Estimated by a model fitted to DFT

Q: What does ML-estimated HSE06 give for As substituting for O adjacent to Lu at a site normally held by Hf in HfO2 (Pca21) (remark: shallow levels aren't counted)?
A: The thermodynamic +6/+4 level above the valence band is 1.16 eV.

Q: What does ML-predicted HSE06 give for the In_Ga-V_Ga pair in wurtzite GaN (remark: shallow levels aren't counted)?
A: The 0/-1 ionization level above the VBM is 1.39 eV.

Q: What does ML-estimated HSE06 give for a chlorine atom occupying an oxygen site next to interstitial nitrogen in α-Al2O3?
A: The binding energy (positive if they attract) (Cl_O(+1) + N_i(0) → Cl_O–N_i(+1)) is 0.04 eV.

Q: What does estimated HSE06 give for S at a site normally held by C immediately neighbouring the Cl interstitial in diamond?
A: The energy lowering upon pairing, S_C(+1) + Cl_i(+1) → S_C–Cl_i(+2) is -0.05 eV.